Estimated by a model fitted to DFT

CuAu-type InGaAs2, defect pair of a Nb substitutional on Ga and a C substitutional on As, chemically ordered alloy | ML-DFT-HSE06 | complex binding energy for neutral pair from neutral constituents (positive = bound) 0.81 eV
4H-carborundum, defect pair of interstitial K and an O substitutional on C | surrogate DFT-HSE06 | complex binding energy for (O_C-K_i)^+1 formed from O_C^0 + K_i^+1 (positive = bound) 1.03 eV